Machine-learning estimates for known or invented materials (not calculations)

[ML-r2SCAN+D3] glassy Se79Al13Sb8 (remark: a learned potential made the glass): energy of formation per atom = -0.21 eV per atom
[ML-r²SCAN] FeNiSb6 (100) surface [Pn-3, cubic]: vacuum work function = 4.62 eV
[ML-r²SCAN] In2HfO5 [Pnma]: isotopically pure average lattice thermal conductivity at 300 K (r2SCAN, BTE) = 2.50 W m-1 K-1
[ML-r²SCAN] Rb2WO2F4 [Ama2, orthorhombic] (remark: without LO-TO splitting): ω_max(Γ) = 957 cm^-1
[ML-r²SCAN] crystalline AuTiC2 gate on a-ZrO2 (remark: a learned potential made the glass; this method failed a lab check): EWF = 4.21 eV
[ML-r2SCAN with HSE06 band edges] Ca2PdO4 [Pbam, orthorhombic], Co_Ca (remark: further charges may be stable): (0/1-) level relative to the valence band maximum = 2.25 eV
[ML-r²SCAN] Mg5NbZn10Au2 [P4/mmm, tetragonal]: room-temperature resistivity = 16.5 μΩ-cm
[ML-r²SCAN] Sc2Mg6N [P-3m1, trigonal]: bulk modulus B = 55 GPa
[ML-HSE] AgCd2GaS4 [Pmn21], Mn on Ga's site (remark: further charges may be stable): (0/1-) level relative to the valence band maximum = 0.69 eV
[ML-r2SCAN with HSE06 band edges] YB12 on ZnO(0001) (remark: this method failed a lab check): electron Schottky barrier = -0.73 eV
[an ML model of the study of a defect (r2SCAN+rVV10, against HSE06's band edges, with one trapped carrier's self-interaction removed)] Zn2TeSe [P-4m2, tetragonal], Sb_Te (remark: further charges may be stable): formation energy of the defect with the Fermi level at mid-gap, under growth conditions that favour it = 0.55 eV
[ML-r2SCAN, quasi-harmonic to first order] Na3VTe3 [P-3m1]: r²SCAN orientation-averaged coefficient of linear thermal expansion at 300 K = 28.2 10⁻⁶/K